Learned estimates of DFT results (not simulated directly):

ML-DFT (r2SCAN) run on glassy Ge46Te28Se26 (remark: a learned potential made the glass) finished: static dielectric constant ε0 = 25.7
ML-r2SCAN+rVV10 run on glassy (ZrO2)0.372(La2O3)0.163(GeO2)0.279(TiO2)0.186 (remark: a learned potential made the glass) finished: mass per unit volume = 5.24 g cm⁻³
ML-DFT (r2SCAN) run on Nd2Ni2Sn (101) in Immm, orthorhombic finished: surface energy per unit area = 1.12 J m-2
ML-DFT (r2SCAN) run on Cu2HfGa in Fm-3m, (100) surface finished: E_vac − EF = 4.42 eV